amorphous SiO2-MgO-Sc2O3 (molar ratio 58.9:30:11.1)
functional: ML-r2SCAN meta-GGA
remark: a learned potential made the glass
formation energy E_f: -3.07 eV atom⁻¹

amorphous Se73Si15S12
functional: ML-r²SCAN+D3
remark: a learned potential made the glass
formation energy E_f: -0.14 eV atom⁻¹

amorphous SiO2-Sc2O3-SrO (molar ratio 69.3:13.6:17)
functional: ML-r2SCAN meta-GGA
remark: a learned potential made the glass
formation energy E_f: -3.17 eV atom⁻¹

amorphous SiO2-Y2O3-La2O3 (molar ratio 84.4:9.2:6.4)
functional: ML-r2SCAN meta-GGA
remark: a learned potential made the glass
formation energy E_f: -3.14 eV atom⁻¹

amorphous Ge51Te28Se14Si7
functional: ML-r²SCAN+D3
remark: a learned potential made the glass
formation energy E_f: 0.02 eV atom⁻¹

amorphous Si0.84Sc0.16O1.23N0.46
functional: ML-r2SCAN meta-GGA
remark: a learned potential made the glass
formation energy E_f: -2.44 eV atom⁻¹

amorphous As37Se28Ga19Ge16
functional: ML-r²SCAN+D3
remark: a learned potential made the glass
formation energy E_f: -0.20 eV atom⁻¹

amorphous Si70Sc30 oxynitride with 40% N
functional: ML-r2SCAN meta-GGA
remark: a learned potential made the glass
formation energy E_f: -2.32 eV atom⁻¹

amorphous SiO2-Y2O3-Ta2O5 (molar ratio 68.4:27:4.6)
functional: ML-r2SCAN meta-GGA
remark: a learned potential made the glass
formation energy E_f: -3.29 eV atom⁻¹

amorphous MgO-SiO2-Al2O3 (molar ratio 41.7:39.3:19)
functional: ML-r2SCAN meta-GGA
remark: a learned potential made the glass
formation energy E_f: -2.99 eV atom⁻¹

amorphous As27Ge9Se40S24
functional: ML-r²SCAN+D3
remark: a learned potential made the glass
formation energy E_f: -0.08 eV atom⁻¹

amorphous Se53Si23Te16As8
functional: ML-r²SCAN+D3
remark: a learned potential made the glass
formation energy E_f: -0.23 eV atom⁻¹

amorphous Te74Si16Ga10
functional: ML-r²SCAN+D3
remark: a learned potential made the glass
formation energy E_f: -0.02 eV atom⁻¹

amorphous MgO/Ta2O5-doped SiO2 (12.1 mol% MgO and 0.5 mol% Ta2O5)
functional: ML-r2SCAN meta-GGA
remark: a learned potential made the glass
formation energy E_f: -2.90 eV atom⁻¹

amorphous SiO2-Al2O3-TiO2 (molar ratio 63.7:27.4:8.9)
functional: ML-r2SCAN meta-GGA
remark: a learned potential made the glass
formation energy E_f: -3.00 eV atom⁻¹

amorphous SiO2-Al2O3-La2O3 (molar ratio 85.7:10.3:4)
functional: ML-r2SCAN meta-GGA
remark: a learned potential made the glass
formation energy E_f: -3.00 eV atom⁻¹

amorphous Al2O3-SiO2-SrO (molar ratio 39.9:40.6:19.6)
functional: ML-r2SCAN meta-GGA
remark: a learned potential made the glass
formation energy E_f: -3.13 eV atom⁻¹

amorphous Te65Ga22Sb13
functional: ML-r²SCAN+D3
remark: a learned potential made the glass
formation energy E_f: -0.14 eV atom⁻¹

amorphous S49Se47Sb4
functional: ML-r²SCAN+D3
remark: a learned potential made the glass
formation energy E_f: 0.08 eV atom⁻¹

amorphous Mg54Sc27Si19 oxide
functional: ML-r2SCAN meta-GGA
remark: a learned potential made the glass
formation energy E_f: -3.12 eV atom⁻¹

amorphous Al38Mg33Si29 oxide
functional: ML-r2SCAN meta-GGA
remark: a learned potential made the glass
formation energy E_f: -3.00 eV atom⁻¹

amorphous Se64Sb24Ge12
functional: ML-r²SCAN+D3
remark: a learned potential made the glass
formation energy E_f: -0.18 eV atom⁻¹

amorphous Se38Te38Ge19As5
functional: ML-r²SCAN+D3
remark: a learned potential made the glass
formation energy E_f: -0.03 eV atom⁻¹

amorphous Se65Sb19Si8S8
functional: ML-r²SCAN+D3
remark: a learned potential made the glass
formation energy E_f: -0.16 eV atom⁻¹

amorphous Te47As32Si21
functional: ML-r²SCAN+D3
remark: a learned potential made the glass
formation energy E_f: 0.07 eV atom⁻¹

amorphous S55Se26Si11Ge8
functional: ML-r²SCAN+D3
remark: a learned potential made the glass
formation energy E_f: -0.21 eV atom⁻¹

amorphous SiO2-Al2O3-TiO2 (molar ratio 78.9:8.1:13)
functional: ML-r2SCAN meta-GGA
remark: a learned potential made the glass
formation energy E_f: -2.96 eV atom⁻¹

amorphous Si51Ta36Mg13 oxynitride with 19% N
functional: ML-r2SCAN meta-GGA
remark: a learned potential made the glass
formation energy E_f: -2.51 eV atom⁻¹

amorphous SiO2-Al2O3-MgO (molar ratio 67.5:22.7:9.8)
functional: ML-r2SCAN meta-GGA
remark: a learned potential made the glass
formation energy E_f: -2.98 eV atom⁻¹

amorphous Te58Ge18As17Si7
functional: ML-r²SCAN+D3
remark: a learned potential made the glass
formation energy E_f: 0.07 eV atom⁻¹

amorphous SrO-SiO2-La2O3 (molar ratio 64:34.5:1.5)
functional: ML-r2SCAN meta-GGA
remark: a learned potential made the glass
formation energy E_f: -3.18 eV atom⁻¹

amorphous Si0.8Y0.17Al0.03O1.01N0.59
functional: ML-r2SCAN meta-GGA
remark: a learned potential made the glass
formation energy E_f: -2.30 eV atom⁻¹